Estimates for ideal, clean interfaces

* Mo5Si3(100) [I4/mcm]/FeRh(100) [Pm-3m] junction: estimated r2SCAN+rVV10 work of separation 4.78 J/m²